Predictions of a model fitted to DFT for known or invented materials (not first-principles results)

At the ML-r2SCAN level, a neutral Fe vacancy defect in VFe$_{2}$Pd$_{5}$ intermetallic (Pbam) (under iron-rich conditions) shows a defect formation energy of 1.32 eV.

At the ML-r2SCAN level, CoBi3 (I41/acd) shows an estimated band gap of 0.00 eV.

At the ML-r2SCAN level, the (0001) facet of Sr$_{2}$Os$_{3}$O$_{8}$ (strontium osmium oxide) (R-3m) (from the bulk band edges) shows an ionization potential of 1.94 eV.

At the ML-r2SCAN+U level, the (101) facet of Sr$_{4}$YBi$_{2}$AlO$_{12}$ (P-1) shows an ionization potential of 4.84 eV.

According to ML-r2SCAN+rVV10, a neutral O vacancy in Lu2BeO4 (C2/m) (O-rich) has a defect formation energy of 6.63 eV.

According to ML-r2SCAN+rVV10, Rb$_{2}$PbSnBr$_{6}$ (rubidium lead tin bromide) (P2$_{1}$/c) has a hole mass of 0.247 m_e.

According to ML-r2SCAN+rVV10, Li2SiSe3 (P3121) (at 300 K) has an isotopically pure lattice thermal conductivity of 1.56 W/(m K).

At the ML-HSE06 + spin-orbit coupling level, the junction between AlSb$_{0.0625}$P$_{0.9375}$ and ZnTe$_{0.5}$S$_{0.5}$ (substrate: ZnS(001)) (remark: this method failed a lab check) shows a hole barrier from the first layer into the second of -0.38 eV.

At the ML-HSE06 level, the (110) facet of MgFeZr$_{2}$O$_{6}$ (magnesium iron zirconium oxide) (C2/c) (from the bulk band edges) shows an ionization potential of 5.29 eV.

According to ML-r2SCAN+rVV10, C$_{12}$H$_{11}$NO$_{3}$ (P-1) has a mean electron mass of 6.6 electron masses.

According to ML-r2SCAN+rVV10, non-crystalline ZrInTeSe (atomic ratio Zr:In:Te:Se = 4:2:3:91) (remark: a learned potential made the glass) has a density of 4.37 g/cm³.

According to ML-HSE06, CaY$_{2}$Sn$_{2}$ intermetallic (P4/mbm) has an estimated band gap of 0.00 eV.

At the ML-r2SCAN on a learned potential's paths level, Ra$_{\mathrm{i}}$ migration in Ra$_{4}$HfTi$_{3}$O$_{12}$ (radium hafnium titanium oxide) (I4mm) (ion charge: 2, path: the easiest) shows a migration barrier of 0.12 eV.

At the ML-r2SCAN level, Zr$_{3}$Ni$_{3}$Ga$_{8}$ intermetallic (Immm) shows a shear modulus of 75 GPa.

At the ML-r2SCAN level, amorphous Mo47Y26Sc17Hf10 oxynitride with 50% N (remark: a learned potential made the glass) shows a static dielectric constant of 23.4.

At the ML-r2SCAN level, Li$_{3}$AgGa intermetallic (P2$_{1}$/m) shows an estimated band gap of 0.00 eV.

According to ML-HSE06 + spin-orbit coupling, the junction between Ge$_{0.3125}$Si$_{0.6875}$ and In$_{0.125}$Al$_{0.375}$Ga$_{0.5}$As (substrate: GaAs(001)) (remark: this method failed a lab check) has a hole barrier from the first layer into the second of 0.24 eV.

According to ML-r2SCAN, ErFeC$_{2}$ (erbium iron carbide) (Amm2) has a plasma frequency of 2.32 eV.

At the ML-r2SCAN+rVV10 level, non-crystalline In–Sn–Ga–O (17.8 at.% In, 11 at.% Sn, 9.1 at.% Ga and 62.2 at.% O) (remark: a learned potential made the glass) shows a formation energy of -1.82 eV/atom.

According to ML-r2SCAN, Ca$_{3}$Tl$_{2}$Ga$_{4}$F$_{24}$ (calcium thallium gallium fluoride) (P2$_{1}$) (remark: without LO-TO splitting) has a top optical phonon of 610 cm⁻¹.

According to ML-r2SCAN+rVV10, non-crystalline Ti–Hf–Ta–Sr–O (15.5 at.% Ti, 12.8 at.% Hf, 3 at.% Ta, 2.4 at.% Sr and 66.4 at.% O) (remark: a learned potential made the glass) has a density of 6.54 g/cm³.

According to ML-r2SCAN, amorphous SiO$_{2}$/HfO$_{2}$ with a mixed-oxide dipole layer (75% Ra, 25% La) (remark: a learned potential made the glass; this method failed a lab check; the HfO2 is largely crystalline) has a threshold shift of -1.025 V.

According to ML-r2SCAN, La$_{3}$Pt$_{8}$Al intermetallic (R3m) has an energy of formation of -1.04 eV per atom.

At the ML-r2SCAN+rVV10 level, Si in dilute solid solution in C (P6$_{3}$/mmc) shows a heat of solution from its element of 4.62 eV.

According to ML-r2SCAN, Ba(SCN)Br (P2$_{1}$/m) has a static permittivity of 7.2.

At the ML-LDA level, a neutral O vacancy defect in K$_{5}$Ba$_{3}$Bi$_{4}$Hf$_{4}$O$_{24}$ (P-43m) (under oxygen-rich conditions) shows a defect formation energy of 0.26 eV.

At the ML-r2SCAN+rVV10 level, a neutral Ge vacancy in Y3GeTe2 (Immm) (Ge-rich) shows a defect formation energy of 3.46 eV.

At the ML-r2SCAN+rVV10 level, amorphous Se61W17Sb11Nb11 oxide (remark: a learned potential made the glass) shows a Young's modulus of 44.5 GPa.

At the ML-r2SCAN+rVV10 with HSE06 band edges level, trigonal MgCl$_{2}$ (0001)/tetragonal Ag$_{2}$BaGeS$_{4}$ (001), fit 2 shows a valence offset (film less substrate) of -3.83 eV.

According to ML-r2SCAN with HSE06 band edges, a Eu dopant on a Ca site in CaP$_{2}$O$_{6}$ (Cc) (remark: further charges may be stable) has a transition level above valence band (+1/0) of 3.34 eV.

At the ML-r2SCAN level, non-crystalline B–Ca–Si–O (18.4 at.% B, 16.3 at.% Ca, 7.1 at.% Si and 58.2 at.% O) (remark: a learned potential made the glass) shows a static dielectric constant of 7.8.

At the ML model of a learned potential level, non-crystalline Si–Y–O–N (23.3 at.% Si, 15.5 at.% Y, 44.1 at.% O and 17.1 at.% N) shows a density of 3.78 g/cm³.